ML-r2SCAN+rVV10 predicts that 61.1TiO2–20.8Ta2O5–13.2Nb2O5–4.9Ga2O3 glass (mol%) (remark: a learned potential made the glass) has a mass density of 5.38 g/cc.

ML-r2SCAN+rVV10 predicts that Hf0.9Al0.1O0.449N glass (remark: a learned potential made the glass) has a mass density of 9.75 g/cc.

ML-r2SCAN+rVV10 gives amorphous In17Sn7S76 (remark: a learned potential made the glass) a mass density of 3.46 g/cc.

ML-r2SCAN+rVV10 gives amorphous Bi20Ga14Se66 (remark: a learned potential made the glass) a mass density of 5.44 g/cc.

ML-r2SCAN+rVV10 predicts that Sr24Se52Te24 glass (remark: a learned potential made the glass) has a mass density of 4.95 g/cc.

ML-r2SCAN+rVV10 gives As49Bi27Te24 glass (remark: a learned potential made the glass) a mass density of 6.21 g/cc.

ML-DFT-r2SCAN predicts that Cu59Sr41 glass (remark: a learned potential made the glass) has a mass density of 4.74 g/cc.

ML-r2SCAN+rVV10 predicts that 38ZnO–31GeO2–24WO3–7SnO2 glass (mol%) (remark: a learned potential made the glass) has a mass density of 5.47 g/cc.

ML-r2SCAN+rVV10 predicts that amorphous Al58Hf25Si17 oxynitride with 72% N (remark: a learned potential made the glass) has a mass density of 5.26 g/cc.

ML-r2SCAN+rVV10 predicts that Ti20Te46Se34 glass (remark: a learned potential made the glass) has a mass density of 5.03 g/cc.

ML-DFT-r2SCAN predicts that Mo44P34B11Ga11 glass (remark: a learned potential made the glass) has a mass density of 7.02 g/cc.

ML-r2SCAN+rVV10 predicts that La55Te31S14 glass (remark: a learned potential made the glass) has a mass density of 6.04 g/cc.

ML-r2SCAN+rVV10 predicts that amorphous Ge55Se45 (remark: a learned potential made the glass) has a mass density of 4.83 g/cc.

ML-r2SCAN+rVV10 predicts that amorphous Hf66Al34 oxynitride with 5% N (remark: a learned potential made the glass) has a mass density of 7.88 g/cc.

ML-r2SCAN+rVV10 predicts that 26.6B2O3–39.2CaO–34.2SiO2 glass (mol%) (remark: a learned potential made the glass) has a mass density of 2.53 g/cc.

ML-r2SCAN+rVV10 predicts that amorphous Sn52In21Si19Zn8 oxide (remark: a learned potential made the glass) has a mass density of 5.80 g/cc.

ML-r2SCAN+rVV10 gives amorphous Hf81Ti11Ba8 oxide (remark: a learned potential made the glass) a mass density of 8.48 g/cc.

ML-DFT-r2SCAN predicts that Ta31Ni26B32W11 glass (remark: a learned potential made the glass) has a mass density of 13.22 g/cc.

ML-r2SCAN+rVV10 gives amorphous Ge33As9Se58 (remark: a learned potential made the glass) a mass density of 4.39 g/cc.

ML-r2SCAN+rVV10 gives 87.2SiO2–10.3MgO–2.6P2O5 glass (mol%) (remark: a learned potential made the glass) a mass density of 2.30 g/cc.

ML-r2SCAN+rVV10 gives amorphous Te58Nb34La8 oxide (remark: a learned potential made the glass) a mass density of 5.23 g/cc.

ML-DFT-r2SCAN predicts that Ga79Ti13La8 glass (remark: a learned potential made the glass) has a mass density of 6.21 g/cc.

ML-r2SCAN+rVV10 gives 50.3HfO2–30.2GeO2–11.7Nb2O5–7.8SiO2 glass (mol%) (remark: a learned potential made the glass) a mass density of 6.20 g/cc.

ML-r2SCAN+rVV10 predicts that amorphous B73Si27 oxide (remark: a learned potential made the glass) has a mass density of 2.05 g/cc.

ML-r2SCAN+rVV10 gives 33.6La2O3–63SiO2–3.4Ta2O5 glass (mol%) (remark: a learned potential made the glass) a mass density of 4.91 g/cc.

ML-DFT-r2SCAN gives B63Hf21Si7Ta9 glass (remark: a learned potential made the glass) a mass density of 9.74 g/cc.

ML-r2SCAN+rVV10 gives 41.4SiO2–14.9Ga2O3–27.6WO3–16.1SnO2 glass (mol%) (remark: a learned potential made the glass) a mass density of 4.29 g/cc.

ML-DFT-r2SCAN gives Zr57Co22Si21 glass (remark: a learned potential made the glass) a mass density of 6.51 g/cc.

ML-r2SCAN+rVV10 gives amorphous Ge62Zn38 oxide (remark: a learned potential made the glass) a mass density of 4.65 g/cc.

ML-r2SCAN+rVV10 gives Al0.69Hf0.2Si0.11O0.662N0.662 glass (remark: a learned potential made the glass) a mass density of 4.83 g/cc.

ML-r2SCAN+rVV10 predicts that 74B2O3–26Bi2O3 glass (mol%) (remark: a learned potential made the glass) has a mass density of 4.56 g/cc.

ML-DFT-r2SCAN gives Fe70Co15Zr8P7 glass (remark: a learned potential made the glass) a mass density of 7.52 g/cc.